Neural-network predictions for known or invented materials:

With ML-r²SCAN, we obtain for PbGaTeO6 (space group P-31c) a transverse sound speed of 2.84 km/s.
Calculations on Zn3GaAlO6 (space group C2/c) with ML-r²SCAN yield a transverse sound speed of 3.50 km/s.
Calculations on B30H20Cd3N14S12 (space group P-1) with ML-r²SCAN+rVV10 yield a transverse sound speed of 2.35 km/s.
With ML-r²SCAN, we obtain for C14 TaMn2 a transverse sound speed of 3.18 km/s.